# A fitted model's guesses for possibly hypothetical materials (not first-principles results)

P-3m1 PtSe2(0001) on P63/mmc Nb4AlC3(0001) / ML-r2SCAN+rVV10 (remark: this method failed a lab check) / ideal work of separation (W_sep): 2.33 J/m2
Fm-3m BaTe(100) on P41212 TeO2(101) / ML-r2SCAN+rVV10 (remark: this method failed a lab check) / ideal work of separation (W_sep): 0.61 J/m2
cubic TiC(100)/orthorhombic Pd7Se4(010) interface / ML-r2SCAN+rVV10 (remark: this method failed a lab check) / ideal work of separation (W_sep): 1.97 J/m2
orthorhombic PbZrO3(100)/tetragonal CaHI(001) interface / ML-r2SCAN+rVV10 (remark: this method failed a lab check) / ideal work of separation (W_sep): 0.18 J/m2
cubic MgS(100)/tetragonal MgF2(110) interface / ML-r2SCAN+rVV10 (remark: this method failed a lab check) / ideal work of separation (W_sep): 0.52 J/m2
R-3m Ba3V2O8(0001) on Fd-3m Ge(110) / ML-r2SCAN+rVV10 (remark: this method failed a lab check) / ideal work of separation (W_sep): 0.26 J/m2
antifluorite Be2C(111)/tetragonal Ba2HfS4(001) interface, lattice match 2 / ML-r2SCAN+rVV10 (remark: this method failed a lab check) / ideal work of separation (W_sep): 0.51 J/m2
P-3m1 MgBr2(0001) on Ibam SiS2(010) / ML-r2SCAN+rVV10 (remark: this method failed a lab check) / ideal work of separation (W_sep): 0.15 J/m2